A fitted model's guesses for known or invented materials.

compound  space group  theory  remark  result
HfSrSbP  P63mc  ML-DFT (r2SCAN)  -  elastic anisotropy index Aᵁ 0.65
In6Ga2Cu12Rh  P-4m2  ML-DFT (r2SCAN)  -  Fermi-level density of states 0.304 per eV per atom
amorphous Ga50Ta34Si16 oxide  -  ML-r2SCAN+rVV10  a learned potential made the glass  mean bond distance 1.875 Å
MgNbAgO4  No. 1  ML-DFT (r2SCAN)  -  energy separation between the two highest valence bands 0.158 eV